Neural-network predictions for real and hypothetical materials (not first-principles results):

[ML-DFT (r2SCAN)] Hf3 La16 Mn3 Rh14 Ta3 (space group Cmmm, no. 65): shear modulus μ = 25.8 GPa